ML-r²SCAN gives Ba2AlVN4 [Cmc21] a shear modulus of 36.3 GPa.